1. CrSr2BaO5 (#140), (101) surface, from the bulk band edges: ML-HSE06 ionization energy 4.65 eV
2. BaNaBS3 (#12), (131) surface, from the bulk band edges: ML-r2SCAN+rVV10 ionization energy 4.94 eV
3. lithium hydrogen fluoride (#58), (010) surface, from the bulk band edges: ML-r2SCAN ionization energy 9.40 eV
4. Pb2MgO3 (#62), (001) surface, from the bulk band edges: ML-r2SCAN ionization energy 4.69 eV